Values estimated by a neural network for possibly hypothetical materials.

## C3 Cr2 Sb2 Ta3 (P-3m1), Sb vacancy (V(Sb)) diffusion, path: the easiest
ML-r²SCAN on a learned potential's paths results
activation barrier for hopping: 1.29 eV

## largely disordered LaW on amorphous ZrO2
ML-DFT (r2SCAN) results
remark: a learned potential made the glass; this method failed a lab check
effective work function: 3.49 eV

## Nb4Al8V3Zn4Fe27 (P4/mmm)
ML-DFT (r2SCAN) results
ΔH_f: -0.10 eV atom⁻¹

## O3 Si1 Zn1 (I-42d)
ML-r²SCAN+rVV10 results
G: 36.1 GPa

## Ag2 Cd1 Se4 Si1 (I-4), temperature: 300
ML-r²SCAN+rVV10 results
Tr(κ_L)/3 of the isotopically pure material at 300 K (BTE, r2SCAN functional): 0.36 W m-1 K-1

## Eu on GaAs(001)
ML-DFT (r2SCAN) results
areal energy density of the interface: -3.15 J/m^2

## Ag2 Al1 In1 Te4 (R3)
ML-r²SCAN+rVV10 results
Tr(κ_L)/3 of the isotopically pure material at 300 K (BTE, r2SCAN functional): 1.21 W m-1 K-1

## 1L-α-In2Se3 (tetrahedral In down)/RuO2(110) interface
ML-r²SCAN+rVV10 with HSE06 band edges results
remark: this method failed a lab check
Schottky barrier to the conduction band: 0.96 eV

## Al8 La1 Sr3 (01-12) (R3m)
ML-DFT (r2SCAN) results
surface energy per unit area: 0.89 J/m^2

## Ag2 Fe1 Pd8 (11-1) (C2/m)
ML-DFT (r2SCAN) results
surface energy per unit area: 1.61 J/m^2

## amorphous 74.2SiO2–7.9Al2O3–13.5TiO2–4.5P2O5 (mol%)
ML-DFT (r2SCAN) results
remark: a learned potential made the glass
static dielectric constant: 4.88

## Al1 Ca8 Mg2 (P4/mmm)
ML-DFT (r2SCAN) results
G: 12.4 GPa

## Nb9O21(PO4) (I-4)
an ML model of an optimally tuned hybrid with spin-orbit coupling results
estimated band gap: 4.06 eV

## B-ended Ta2B(001) with a Ga(010) overlayer
ML-r²SCAN+rVV10 results
remark: this method failed a lab check
interfacial cleavage energy: 2.84 J/m^2

## tetragonal ZrO2(100)/rhombohedral YOF(0001) heterostructure, coincidence cell 3
ML-r²SCAN+rVV10 with HSE06 band edges results
barrier height for holes going from ZrO2 to YOF: 0.47 eV

## NbTi on amorphous HfSiO4
ML-DFT (r2SCAN) results
remark: a learned potential made the glass
unrelaxed W_sep: 2.79 J/m^2